# Properties predicted by machine learning (not first-principles results)

V2WO8 [Cm, no. 8] by ML-r2SCAN -> bulk modulus 94 GPa
orthorhombic Pd3S(111)/face-centered cubic Pb(100) interface, coincidence cell 4 by ML-r²SCAN+rVV10 (remark: this method failed a lab check) -> work of separation 2.17 J/m²